Output of a DFT surrogate for known or invented materials.

According to ML-HSE06, Hf$_{\mathrm{Ru}}$ in K$_{2}$RuH$_{6}$ [Fm$\bar{3}$m] (remark: further charges may be stable) has a transition level above valence band (0/-1) of 2.70 eV. At the ML-r2SCAN level, Zn$_{3}$In$_{2}$O$_{4}$ [R3m] shows a bulk modulus of 96 GPa. At the ML-r2SCAN level, amorphous Si70Ga30 oxide (remark: a learned potential made the glass) shows a static dielectric constant of 5.14. According to ML-r2SCAN+rVV10, V(110) on top of Pt-ended delafossite-structured PtCoO$_{2}$(0001) (remark: this method failed a lab check) has a work of separation of 6.59 J/m².